junction between In₀.₃₇₅Al₀.₂₅Ga₀.₃₇₅As₀.₁₈₇₅Sb₀.₈₁₂₅ and aluminum antimonide grown on GaSb(001) by ML-HSE06 with spin–orbit coupling (remark: this method failed a lab check) => valence band offset ΔEv (positive if lower in AlSb) 0.3 eV
Mg₂YGd₃O₈ (space group Pna2₁, no. 33) by ML-HSE06 => estimated energy gap 5.6 eV
Sn₃Zn₂O₈ (space group P4₃32, no. 212) by ML-r2SCAN => direction-averaged phonon thermal conductivity of the isotopically pure crystal at 300 K from the Boltzmann transport equation with r2SCAN 11 W/mK
scandium (0001) on top of Ti-terminated titanium silicon carbide (0001) by ML-r²SCAN+rVV10 (remark: this method failed a lab check) => reversible work per unit area to separate the interface into two free surfaces 3.5 J/m2
(100) spinel Ni₂GeO₄ surface by ML-RPBE => DFT-RPBE adsorption energy E_ads of Cl -0.2 eV
amorphous Tb₀.₆Ti₀.₄O₁.₇/germanium interface by ML-r²SCAN with hybrid band edges, after melting in r²SCAN (remark: this method failed a lab check; 4f levels left out) => conduction band discontinuity (Tb₀.₆Ti₀.₄O₁.₇ relative to Ge) 2.1 eV
Sn₂NiHf₂ (space group Pmmn, no. 59) by ML-r2SCAN => plasma energy 3.2 eV
AgSc₂LiTe₄ (space group P2₁, no. 4), neutral vacancy on the tellurium sublattice, tellurium chemical potential at its upper limit by ML-r²SCAN+rVV10 => formation enthalpy 2.5 eV